Estimated by a model fitted to DFT

| crystal | symmetry | system | method | remark | transition level ε(0/-1) measured from the VBM [eV] |
|---|---|---|---|---|---|
| monoclinic HfO2 | P2_1/c | Cu interstitial complexed with a Na interstitial | surrogate DFT-HSE06 | shallow levels aren't counted | 5.66 |